formula; symmetry; case; theory; remark; transition level ε(0/-) measured from the VBM [eV]
Cu2MgGeSe4; I-42m; Mg vacancy; ML-r2SCAN with HSE06 band edges; further charges may be stable; 0.06